Machine-learning estimates, not calculations

| formula | symmetry | system | method | pair binding energy ((Al_Hf-Si_O)⁻³ from Al_Hf⁻¹ + Si_O⁻², isolated defects minus complex) [eV] |
|---|---|---|---|---|
| monoclinic HfO₂ | #14 | Si_O–Al_Hf complex | surrogate HSE06 hybrid DFT | 0.47 |